Estimates from a network trained on simulations for known or invented materials (not first-principles results)

[ML-BEEF-vdW, on RPBE's structures] Si4Cu3Al (space group I4/mmm), (101) surface: BEEF-vdW oxygen adsorption energy E_ads = -1.1 eV